These notes report only estimates from a machine-learned model of what the named methods would give, not calculations or measurements. Some random noise has been added.

Going by ML-estimated HSE06, the pair stabilization energy (energy saved by combining two neutral defects into a neutral complex) for a defect pair in Al2O3 (R-3c) with interstitial Pt next to one Pt atom in place of a host Al atom should be 1.7 eV.
The short answer is that the ML-estimated HSE06 association energy (energy released on pairing, with all species neutral) for As occupying one S site as a nearest neighbour of a single Hf atom replacing Zn in ZnS is 3.5 eV.
With the ML-estimated HSE06 functional, the neutral binding energy (referenced to the two isolated neutral defects, positive if pairing is favoured) for the Bi_Se substitutional defect paired with Au occupying one Mo site at nearest-neighbour distance in monolayer MoSe2 works out to 1.4 eV.
Entry for a single Sc interstitial as a nearest neighbour of one Cd atom in place of a host Si atom in SiC (P63mc): ML-estimated HSE06 binding energy (neutral pair relative to its separate neutral parts, positive if bound) = about 4.2 eV.
Using ML-estimated HSE06, we find that the defect-pair binding energy for one Cl atom in an interstitial position and an interstitial Na atom on neighbouring sites in β-Ga2O3 (remark: all defects neutral) is 2.5 eV.
For the pairing energy (isolated neutral defects minus neutral pair, positive if bound) of the Sr-on-Zn substitution and Sb on the Se sublattice side by side in ZnSe (F-43m), ML-estimated HSE06 yields 0.3 eV.
With ML-estimated HSE06, the neutral-pair binding energy (positive when the pair is more stable than its separate neutral parts) for the Li interstitial as a nearest neighbour of W occupying one Zn site in zinc-blende ZnS is 0.7 eV.
The ML-estimated HSE06 result for the binding energy (energy released when two neutral defects form a neutral pair) of BN (F-43m) containing one Ti atom in place of a host B atom and interstitial Pd as nearest neighbours is 1.9 eV.
We report the ML-estimated HSE06 binding energy (energy released when two neutral defects form a neutral pair) for the Te-on-O substitution and a single Pd interstitial on neighbouring sites in litharge-type SnO as 0.4 eV.
